Machine-learning estimates, not calculations

Within ML-HSE06, the Mo_Hf–Si_O complex in m-hafnium dioxide is found to have an E_bind (positive if bound) for (Mo_Hf–Si_O)⁻¹ formed from Mo_Hf⁰ + Si_O⁻¹ of 1.71 eV.

Within ML-HSE06, the Cu_Si–V_C complex in 4H-carborundum (space group P6₃mc, hexagonal) is found to have an E_bind (positive if bound) for Fermi level at the conduction band minimum of 1.21 eV.